Estimates, from a fitted model

For each compound: ML-estimated formation enthalpy [eV/atom]; ML-estimated polycrystalline bulk modulus [GPa]; ML-estimated volume per atom [Å³]
NiK₃F₅ = -2.78 42.2 15.78
GeF5 = -2.32 10.3 14.95
DyPS₃ = -1.33 51 21.8
GaSeCl7 = -0.83 8.9 28.8
BiSe₀.₂₄S₀.₇₆I = -0.39 23.9 30.4
MgCs₄Cl₂O₂ = -2.01 22.1 29.8
SbHg₃ = 0.00 36.6 24.9
ordered Cl₃Si₀.₅Sn₀.₅ = -1.28 13.2 27.9